Surrogate-model predictions

monoclinic In$_2$Si$_2$O$_7$(010)/rhombohedral RbNdO$_2$(0001) stack by surrogate r²SCAN+rVV10 → work of separation W$_{sep}$ 0.9 J m-2
Hf(0001) bonded to LiNbO$_3$(11−20) by surrogate r²SCAN+rVV10 (remark: this method failed a lab check: a work of adhesion's change between two substrates) → work of separation W$_{sep}$ 2.8 J m-2
Au(001) bonded to ZrN(001) by surrogate r²SCAN+rVV10 (remark: this method has passed no lab check, and failed one on pairs that react) → work of separation W$_{sep}$ 2.4 J m-2
I41/amd Sn(100) on Cmcm ScSi(010) by surrogate r²SCAN+rVV10 → work of separation W$_{sep}$ 1.7 J m-2
cubic InTe(111)/cubic LaB$_6$(111) stack by surrogate r²SCAN+rVV10 → work of separation W$_{sep}$ 0.8 J m-2
cubic Na(111)/orthorhombic Cs$_2$P$_3$(001) stack by surrogate r²SCAN+rVV10 (remark: this method failed a lab check: work of separation) → work of separation W$_{sep}$ 0.3 J m-2
Pmmn Cu3Al(001) on Pmn21 Cu3PSe4(110) by surrogate r²SCAN+rVV10 (remark: this method failed a lab check: work of separation) → work of separation W$_{sep}$ 1.1 J m-2
hexagonal Hf$_5$Si$_3$(10-10)/hexagonal Hf$_5$Al$_3$N(10-10) stack by surrogate r²SCAN+rVV10 → work of separation W$_{sep}$ 4.5 J m-2
cubic TiTc(110)/monoclinic ZnSiO$_3$(110) stack by surrogate r²SCAN+rVV10 (remark: this method failed a lab check: work of separation) → work of separation W$_{sep}$ 2.1 J m-2
tetragonal Dy$_2$O$_2$Te(101)/rhombohedral RbLaO$_2$(0001) stack by surrogate r²SCAN+rVV10 → work of separation W$_{sep}$ 0.6 J m-2
Pb(001) bonded to HfC(110) by surrogate r²SCAN+rVV10 (remark: this method has passed no lab check, and failed one on pairs that react) → work of separation W$_{sep}$ 2.2 J m-2
orthorhombic V$_2$B$_3$(010)/tetragonal Nb$_5$Te$_4$(110) stack by surrogate r²SCAN+rVV10 → work of separation W$_{sep}$ 2.4 J m-2
hexagonal Tm(10-11)/hexagonal InN(0001)A stack by surrogate r²SCAN+rVV10 (remark: this method failed a lab check: work of separation) → work of separation W$_{sep}$ 3.9 J m-2
Pb(111) bonded to Nb$_2$C(01−11) by surrogate r²SCAN+rVV10 (remark: this method has passed no lab check, and failed one on pairs that react) → work of separation W$_{sep}$ 1.9 J m-2
hexagonal GaN(11-20)/orthorhombic K$_2$SO$_4$(100) stack by surrogate r²SCAN+rVV10 → work of separation W$_{sep}$ 0.6 J m-2
hexagonal NbN(10-10)/cubic Cs$_2$ZrCl$_6$(100) stack by surrogate r²SCAN+rVV10 (remark: this method failed a lab check: work of separation) → work of separation W$_{sep}$ 0.2 J m-2
Pm-3n Cr3Si(110) on Fd-3m HfMo2(110) by surrogate r²SCAN+rVV10 → work of separation W$_{sep}$ 5.5 J m-2
orthorhombic Rh$_2$S$_3$(100)/cubic GeTe(100) stack by surrogate r²SCAN+rVV10 → work of separation W$_{sep}$ 1.2 J m-2
Au(111) bonded to VSi$_2$(11−21) by surrogate r²SCAN+rVV10 (remark: this method has passed no lab check, and failed one on pairs that react) → work of separation W$_{sep}$ 2.6 J m-2
tetragonal PdHg(101)/cubic HfW$_2$(110) stack by surrogate r²SCAN+rVV10 → work of separation W$_{sep}$ 3.5 J m-2
P63/mmc Os(0001) on F-43m InP(111)B by surrogate r²SCAN+rVV10 (remark: this method failed a lab check: work of separation) → work of separation W$_{sep}$ 3.4 J m-2
cubic BaF$_2$(111)/trigonal Se(10-10) stack by surrogate r²SCAN+rVV10 → work of separation W$_{sep}$ 0.2 J m-2
monoclinic Ta$_2$Se$_3$(10-1)/tetragonal SnO$_2$(110) stack by surrogate r²SCAN+rVV10 (remark: this method failed a lab check: work of separation) → work of separation W$_{sep}$ 0.6 J m-2
tetragonal Sn(101)/cubic Cu(110) stack by surrogate r²SCAN+rVV10 → work of separation W$_{sep}$ 2.2 J m-2
tetragonal Zr$_5$Te$_4$(110)/cubic MgIn$_2$S$_4$(100) stack by surrogate r²SCAN+rVV10 (remark: this method failed a lab check: work of separation) → work of separation W$_{sep}$ 0.9 J m-2
tetragonal LaSF(001)/cubic RbGeI$_3$(100) stack by surrogate r²SCAN+rVV10 → work of separation W$_{sep}$ 0.4 J m-2
hexagonal NiSb(10-11)/rhombohedral LaCuO$_2$(01-12) stack by surrogate r²SCAN+rVV10 (remark: this method failed a lab check: work of separation) → work of separation W$_{sep}$ 1.4 J m-2
tetragonal IrO$_2$(100)/hexagonal AlN(11-20) stack by surrogate r²SCAN+rVV10 (remark: this method failed a lab check: work of separation) → work of separation W$_{sep}$ 2.6 J m-2
hexagonal ZrNi$_3$(0001)/rhombohedral Te$_4$O$_9$(0001) stack by surrogate r²SCAN+rVV10 (remark: this method failed a lab check: work of separation) → work of separation W$_{sep}$ 2.4 J m-2
hexagonal ZrB$_2$(0001)/cubic ScAs(100) stack by surrogate r²SCAN+rVV10 → work of separation W$_{sep}$ 2.9 J m-2
SiC(100) (F-43m)/orthorhombic SiSe$_2$(010) stack by surrogate r²SCAN+rVV10 → work of separation W$_{sep}$ 3 J m-2
hexagonal ThNi$_2$(10-10)/hexagonal TaSi$_2$(0001) stack by surrogate r²SCAN+rVV10 → work of separation W$_{sep}$ 4.9 J m-2